Surrogate-model predictions

Formula; Symmetry; System; Theory; Result
zinc-blende AlAs; -; O on the As site paired with a As vacancy [0]; ML-r2SCAN; activation energy for migration 2.61 eV
tetragonal ZrO2; -; substitutional Sn on the Zr sublattice diffusing with a Zr vacancy in the -4 charge state; surrogate r2SCAN; migration barrier 2.83 eV
zinc-blende InP; -; Te on the P site paired with a P vacancy [+2]; estimated r2SCAN; rate-limiting migration barrier 2.61 eV
zincblende zinc telluride; F-43m, no. 216; vanadium diffusing interstitially, neutral; estimated HSE06; migration barrier 0.72 eV
SiC; F-43m; interstitial Sn diffusion, 3C, charge 0; estimated HSE06; migration barrier 1.83 eV